Machine-learning estimates, not calculations

- hexagonal Ti2AlC (0001) on a rhombohedral KYS2 (10-11) substrate: surrogate r2SCAN+rVV10 (remark: this method failed a lab check: work of separation) work of separation 1.5 J/m²
- fcc Pd (100) on a cubic Sc2O3 (100) substrate: surrogate r2SCAN+rVV10 (remark: this method failed a lab check: work of separation) work of separation 1.5 J/m²
- Fm-3m HoTe(100) on P63/mmc Re(10-11): surrogate r2SCAN+rVV10 work of separation 2.5 J/m²
- rhombohedral Ti8C5 (0001) on a rock-salt GdSb (100) substrate: surrogate r2SCAN+rVV10 work of separation 2.8 J/m²
- cubic V3Sb (111) on an orthorhombic SrZnO2 (001) substrate: surrogate r2SCAN+rVV10 (remark: this method failed a lab check: work of separation) work of separation 2.5 J/m²
- orthorhombic Mo2C (101) on an orthorhombic K2PtS2 (011) substrate: surrogate r2SCAN+rVV10 (remark: this method failed a lab check: work of separation) work of separation 1.2 J/m²
- P-43m Cu3TaS4(100) on P-3m1 Pr2O2S(01-11): surrogate r2SCAN+rVV10 work of separation 0.9 J/m²
- Bi (0001) coating on CaO (001) (rock salt structure): surrogate r2SCAN+rVV10 (remark: this method failed a lab check: a work of adhesion's change between two substrates) work of separation 0.4 J/m²